Machine-learning estimates, not calculations

Task: estimate the estimated r²SCAN+rVV10 result for the orthorhombic LiC(101)/zircon-type CaCrO4(101) interface.
Answer: ideal work of separation (W_sep) 0.78 J/m^2

Task: estimate the estimated r²SCAN+rVV10 result for the hexagonal NbSe2(0001)/fluorite-type PrH2(111) interface.
Answer: ideal work of separation (W_sep) 1.48 J/m^2

Q: What does estimated r²SCAN+rVV10 give for P63/mmc Tm(10-11) on I4/mmm In(110)?
A: The ideal work of separation (W_sep) is 2.39 J/m^2.

Task: estimate the estimated r²SCAN+rVV10 result for the monoclinic ZnV2O6(001)/orthorhombic Ag3AsS4(010) interface.
Answer: ideal work of separation (W_sep) 0.4 J/m^2

Q: What does estimated r²SCAN+rVV10 give for the Be(0001)/FeSi-type CoSi(001) interface (remark: this method has passed no lab check, and failed one on pairs that react)?
A: The separation work is 3.07 J/m^2.

Task: estimate the estimated r²SCAN+rVV10 result for the cubic V3Sb(111)/orthorhombic Pb3O4(110) interface (remark: this method failed a lab check: work of separation).
Answer: ideal work of separation (W_sep) 3.44 J/m^2

Q: What does estimated r²SCAN+rVV10 give for the orthorhombic ZrGe2(021)/CsCl-type PrCd(100) interface?
A: The ideal work of separation (W_sep) is 2.55 J/m^2.

Q: What does estimated r²SCAN+rVV10 give for P63/mmc Zr(0001) on Immm CsS(011) (remark: this method failed a lab check: work of separation)?
A: The ideal work of separation (W_sep) is 1.89 J/m^2.